Values estimated by a neural network.

Calculations on cubic LiTl₂InCl₆ (space group Fm3̄m) with ML-r²SCAN+rVV10 yield a CBM effective mass of 0.5 m_0.
With ML-r²SCAN+D4, we obtain for the (101) surface of V2BiPd5Se8 (space group P422) a γ_surf of 0.6 J/m2.
Calculations on monoclinic ZrMnIr₄O₂ (space group C2/m) with ML-r²SCAN yield a predicted Eg of 0.0 eV.
With ML-HSE, we obtain for triclinic Y₃Ga₅HfO₁₄ (space group P1̄) a predicted Eg of 5.2 eV.
Calculations on monoclinic Al₂GeS (space group P2₁) with ML-HSE yield an optical dielectric constant of 9.
With ML-HSE, we obtain for FeVO4 (space group Cc) (remark: without LO-TO splitting) a highest optical phonon frequency at Γ of 932 cm^-1.
With ML-r²SCAN+U, we obtain for orthorhombic Ra₃Sc₂AmO₉ (space group Cmm2) (at a temperature of 300 K) a lattice thermal conductivity without isotope scattering of 3.1 W/mK.
Calculations on orthorhombic KSr₇NdH₁₄Cl₃₂ (space group Fddd) with ML-HSE yield an optical dielectric constant of 2.6.